crystal; symmetry; case; functional; remark; result
B3P4Si(10-11) slab; R-3m; -; ML-r2SCAN; -; IP 5.29 eV
As4O13RbTa; P212121; neutral oxygen monovacancy (V_O), in the oxygen-rich limit; ML-r2SCAN; -; ΔE_f 1.76 eV
ordered Ca2P2.5As0.5; P-3m1; -; ML-r2SCAN; -; predicted E_g 0.10 eV
(TeO2)0.93(Bi2O3)0.07 glass; -; -; ML-r2SCAN with HSE06's shift; "a learned potential made the glass; this method failed a lab check"; predicted optical band gap (Tauc) 3.57 eV